Formula  Space group  Theory  Electronic density of states at the Fermi level N(EF) [per eV per atom]
Y2In5Ga5AgPd  Pm  ML-DFT-r2SCAN  0.335
GdCu4As2  P42/mnm  ML-DFT-r2SCAN  0.229